# Estimates from a network trained on simulations for known or invented materials

HgBiAs (mercury bismuth arsenide) (R3m) by ML-r²SCAN+rVV10 -> CIE L* 78
SnSc2O (tin scandium oxide) (Pmm2) by ML-DFT-r2SCAN -> CIE L* 75
YTi2Os8 (C2/m) by ML-DFT-r2SCAN -> CIE L* 82
Sc3InSe4 (scandium indium selenide) (P4/mmm) by ML-r²SCAN+rVV10 -> CIE L* 56
Y7Mg7ZrAl8Ga (I4/mmm) by ML-DFT-r2SCAN -> CIE L* 81
Sc3RuNb intermetallic (Cmcm) by ML-DFT-r2SCAN -> CIE L* 77
La2PtAl3 (Cmmm) by ML-DFT-r2SCAN -> CIE L* 80
Y6Rh2AuTe3 (yttrium rhodium gold telluride) (C2/m) by ML-r²SCAN+rVV10 -> CIE L* 64